Estimates for ideal, clean interfaces

Crystal, Method, Work per unit area to separate the interface into two free surfaces [J m-2]
P6/mmm SrAg5(10-10) on Pm-3m TiRu(110), ML-estimated r2SCAN+rVV10, 2.51
Ta₆S(001) [C2/c]/Ti₃Ge(110) [I4̄], ML-estimated r2SCAN+rVV10, 4.56